Machine-learning estimates, not calculations

C(Te) diffusing via V(Te) carrying total charge +2 in zinc-blende ZnTe was studied in estimated r2SCAN, where its migration barrier equals 1.58 eV.

Within ML-r2SCAN, the Fe_Si-V_Si pair, q = 0 in 4H-SiC is found to have a migration enthalpy of 4.95 eV.